1. tetragonal In<sub>7</sub>NiGe<sub>7</sub>Pt<sub>10</sub> [I4mm, no. 107]: ML-DFT (r2SCAN) estimated band gap 0.00 eV
2. glassy 69.3ZrO<sub>2</sub>-17Al<sub>2</sub>O<sub>3</sub>-8.5La<sub>2</sub>O<sub>3</sub>-5.2Sc<sub>2</sub>O<sub>3</sub> (mol%): ML-r2SCAN+rVV10 (remark: a learned potential made the glass) formation energy -3.60 eV/atom
3. amorphous Fe60Ba40 oxynitride with 19% N: ML-r2SCAN+rVV10 (remark: a learned potential made the glass) formation energy -2.06 eV/atom
4. monolayer α-In2Se3 (tetrahedral In down) on Ni(111): ML-r2SCAN+rVV10 unrelaxed work of separation 1.28 J/m²
5. trigonal ScBiBa<sub>2</sub>S<sub>5</sub> [P3m1, no. 156]: ML-r2SCAN+rVV10 shear modulus 28.2 GPa
6. Co3V2O8 [Cmc21]: ML-PBEsol+U static permittivity 11.3
7. orthorhombic Al<sub>2</sub>Ca<sub>3</sub>N<sub>4</sub> [Pnna, no. 52]: ML-DFT (r2SCAN) shear modulus 64 GPa
8. glassy Si<sub>0.91</sub>Sr<sub>0.09</sub>O<sub>1.586</sub>N<sub>0.216</sub>: ML-r2SCAN+rVV10 (remark: a learned potential made the glass) formation energy -2.73 eV/atom